Properties predicted by machine learning for materials that may not exist:

Crystal, Space group, Functional, Conduction-band spin splitting [meV]
RbPF6, R-3m, ML-r2SCAN + SOC, 0.0